Values estimated by a neural network for real and hypothetical materials (not first-principles results):

crystal & space group & system & method & remark & result \\
\hline
Ru(0001) on C-ended Ti3AlC(111) (antiperovskite structure) & - & - & ML-r2SCAN+rVV10 & this method failed a lab check & equilibrium wetting angle θ$_{eq}$ 51 degrees \\
ScFe$_2$B$_2$C & I4/mmm & - & ML-DFT-r2SCAN & - & highest plasma frequency ω$_p$ in any direction 3.44 eV \\
Lu$_3$Ga$_5$O$_{12}$ garnet & - & Sm on the Lu site (Sm$_{Lu}$), in the growth that favours it most & ML-r2SCAN with HSE06 band edges & further charges may be stable & defect formation energy of the 0 charge state for E$_F$ at the valence band edge 0.02 eV \\
SrNi & R-3m & - & ML-r2SCAN+rVV10 & - & ω$_p$,min 2.34 eV \\